Machine-learning estimates, not calculations

We ran estimated hybrid DFT (HSE06) on V$_{O}$-mediated Si$_{O}$ diffusion in Y$_2$O$_3$ (Ia$\bar{3}$) (bixbyite, charge state +2) and found that its migration barrier is 2.13 eV. When In$_{i}$ migration in AlLaO$_3$ (R$\bar{3}$c) (rhombohedral, charge state +1) is calculated with ML-estimated DFT (r2SCAN), the migration barrier is 1.09 eV. When Cr migration by the interstitial mechanism in BN (F-43m) (zinc-blende, charge +2) is calculated with surrogate DFT (r2SCAN), the migration barrier is 2.57 eV. We ran estimated hybrid DFT (HSE06) on V$_{Si}$-mediated I$_{Si}$ diffusion in SiC (F$\bar{4}$3m) (3C, charge state -1) and found that its migration barrier is 4.82 eV. We ran estimated hybrid DFT (HSE06) on Nb$_{i}$ migration in BAs (F$\bar{4}$3m) (zinc-blende, charge state 0) and found that its migration barrier is 2.69 eV. When Re migration by the vacancy mechanism in CdTe (F-43m) (zinc-blende, on Cd's site, paired with a vacancy of Cd, charge -2) is calculated with ML-estimated hybrid DFT (HSE06), the migration barrier is 1.53 eV. We ran surrogate DFT (r2SCAN) on Fe$_{i}$ migration in YF$_3$ (Pnma) (orthorhombic, charge state +2) and found that its migration barrier is 1.48 eV. We ran surrogate hybrid DFT (HSE06) on Mn$_{i}$ migration in ZnSe (F$\bar{4}$3m) (zinc-blende, charge state +3) and found that its migration barrier is 0.82 eV.